ML estimates for possibly hypothetical materials (not calculations)

compound, symmetry, method, permittivity at 633 nm (ε1)
Sc4GaC2Bi, P-6m2, ML-DFT (r2SCAN), -1
Hf2Ti2AlZn3B2, "P4mm, no. 99", ML-DFT (r2SCAN), 4
Y5Pt2Ag, I4/mcm, ML-DFT (r2SCAN), -7
HfNbSn4, "I4/mcm, no. 140", ML-DFT (r2SCAN), 3
Ru8Si, "I4/mmm, no. 139", ML-DFT (r2SCAN), -18
AgCu5Ga2, Immm, ML-DFT (r2SCAN), -15
TaFeNiSn, "F-43m, no. 216", ML-DFT (r2SCAN), 9
Zr2Sc19Ta2Te4Os12, "C2/m, no. 12", ML-DFT (r2SCAN), 7
CaIr3P2, P6/mmm, ML-DFT (r2SCAN), 2
Fe7Co2, "P-3m1, no. 164", ML-DFT (r2SCAN), -2
Ca2Mg12Zr3CuRu, "P4/nmm, no. 129", ML-DFT (r2SCAN), -10
Ga6CoNiIr6Rh3, "P2/m, no. 10", ML-DFT (r2SCAN), 1
Zr3C, "Pnma, no. 62", ML-r2SCAN+rVV10, 1
ErBe13, "Fm-3c, no. 226", ML-DFT (r2SCAN), 4
TiAl4Cu9Pt3, "P6_3/mmc, no. 194", ML-DFT (r2SCAN), -6
LuNi5Pt6, "Pmmn, no. 59", ML-DFT (r2SCAN), -9